Estimates, from a fitted model

For each compound: ML-estimated static dielectric constant; ML-estimated bulk modulus [GPa]; ML-estimated Debye temperature [K]; ML-estimated linear expansion coefficient [10⁻⁶/K]
Pnma GeMnS₃ = 10.9 36.5 266 11.8
Er₂GdIO₄ = 13.6 87 280 12.0
Y2Ti2SiO9 = 22.0 163 573 7.4
PtZn₃Mn₃Li₈O₁₅ = 13.3 126 510 15.4
Nb₃NdCa₃O₁₂ = 28.5 130 478 10.1
P21/c MgAlSnS4(SH) = 10.2 38.1 302 11.7
SrEr4C3S4N6 = 12.2 66 286 8.9
AgTa₀.₉₄Nb₀.₀₆O₃ = 372 177 375 7.7
Pb₂Na₂KBr₇ = 16.3 15.1 132 34.6
Ca4LuB3O10 = 10.2 105 495 7.0
Tl₃Te₃As = 30.8 18.0 98.0 24.2
SbCd₃Tl₃HgSe₇ = 28.8 27.8 140 13.5
Ag₁₄Hf₃Rb₂O₁₄ = 11.5 76 197 14.4
TlV3S2O12 = 10.3 46.8 372 13.7
Co₂S₉Sc₄Sn = 19.4 76 357 10.9
ZnSbO₂F = 13.2 65 302 12.6
CeCs₉As₃P = 14.3 16.5 115 34.2
NaBC = 13.4 113 869 12.2
PtCaSiO₅ = 10.9 124 438 8.3
CrI₄ = 6.8 14.8 125 27.3
MgGeP2 = 10.8 71 400 4.3
Na₂As₆S₁₃ = 13.1 17.0 202 24.1
MoLa₂SrO₆ = 21.6 118 385 10.1
BiZnO₃ = 28.4 124 312 10.5
HoTiAsO6 = 16.8 148 496 6.3
Ba2ScNbCe0.0173Tb0.0007O6.036 = 43.1 157 509 7.9
Ni₂LuO₄ = 13.1 172 406 10.6
Hf₀.₉₂Mn₀.₀₈O₂ = 19.3 201 466 6.2
P3̄m1 CoNb₂Sr₃O₉ = 32.5 150 460 9.5
WBa₃S₆ = 16.7 43.7 199 14.4
H₂O₆Si₂Sr = 6.8 60 480 12.0
AgNdS₂O₈ = 9.8 67 332 13.4